These calculated values have been blurred a little, so none is exact

formula, space group, case, theory, result
cubic Y2O3, Ia-3, N on O's site next to Si on Y's site, approximate hybrid DFT (HSE06), donor level (+/0) above E_v 2.28 eV
2H-molybdenum disulphide, -, missing S atom paired with a Cl-for-S substitution, approximate hybrid DFT (HSE06), pair binding energy for (Cl_S-V_S)^0 from Cl_S^+ + V_S^- (positive = bound) 0.2 eV